A fitted model's guesses:

We ran ML-HSE06 on In1 N3 Sr3 (P63/m) and found that its predicted SOC-corrected band gap is 1.13 eV.
When Ge9 Mg12 N16 Ti3 (Pmn21) is calculated with ML-r2SCAN, the density of states at the Fermi energy is 0.077 per eV per atom.
We ran ML-r2SCAN on LaGeSn (P63/mmc) and found that its atomization energy per atom is 4.36 eV per atom.
We ran ML-r2SCAN on Zn3Ni2 (C2/m) and found that its FM stabilisation energy against the most favourable competing order is 1 meV per magnetic atom.
We ran ML-r2SCAN shifted to the HSE06 gap on As1 O6 Tl1 W1 (Ima2) and found that its threshold energy for direct absorption of 1 per micrometer is 4.15 eV.
We ran ML-r2SCAN+rVV10 on a CuPd (110)/MgTiO3 (10−14) stack (remark: this method failed a lab check) and found that its work of adhesion (limited to the metal's work of cohesion) is 1.04 J m⁻².
When Al1 Au1 Ga1 Ru1 (F-43m) is calculated with ML-r2SCAN, the atomization energy per atom is 4.38 eV per atom.
When the Si1−xGex (x = 0.40625)/Si heterojunction, (001) orientation, at the in-plane lattice constant of ZnS0.3125Se0.6875 is calculated with ML-HSE06 with spin–orbit coupling, the predicted energy gap of Si0.59375Ge0.40625 is 0.95 eV.
When Ag6 Ca1 Y2 (P6/mmm) is calculated with ML-r2SCAN, the unscreened free-electron (Drude) plasma energy is 4.67 eV.
When Cs4 Mg1 O8 Po1 Rb2 V2 (P-3m1) is calculated with ML-r2SCAN, the tensile modulus is 33.5 GPa.
We ran ML-r2SCAN on Ag1 Al4 Au2 Cu3 Mn2 (Pm) and found that its minimum reflectance of the dip is 55.1 %.
We ran ML-HSE06 on Al1 Cs3 P4 Sr3 (P63mc) and found that its predicted minimum direct energy gap is 1.61 eV.